Estimated by a model fitted to DFT

| formula | functional | remark | work of separation [J/m²] |
|---|---|---|---|
| Fm-3m LaSe(100) on P42/mnm SnO2(101) | ML-estimated r2SCAN+rVV10 | this method failed a lab check: work of separation | 3.13 |
| Ni(100)/Cd<sub>2</sub>GeAs<sub>4</sub>(001) stack | ML-estimated r2SCAN+rVV10 | this method failed a lab check: work of separation | 2.21 |
| Fm-3m ThN(110) on P63/m Nb3Te4(10-10) | ML-estimated r2SCAN+rVV10 | - | 2.25 |
| P-3m1 Er2O2Se(01-11) on R-3m CaCN2(01-12) | ML-estimated r2SCAN+rVV10 | - | 0.74 |
| VNi<sub>3</sub>(001)/CdO(100) stack | ML-estimated r2SCAN+rVV10 | this method failed a lab check: work of separation | 3.69 |
| BaO(100)/Sr<sub>2</sub>TiO<sub>4</sub>(110) stack | ML-estimated r2SCAN+rVV10 | - | 0.56 |
| Ti<sub>5</sub>Si<sub>3</sub>(10-11)/In(101) stack | ML-estimated r2SCAN+rVV10 | - | 2.29 |
| Ag(111) on HfO<sub>2</sub>(110) (polar orthorhombic hafnia type) | ML-estimated r2SCAN+rVV10 | this method failed a lab check: a work of adhesion's change between two substrates | 1 |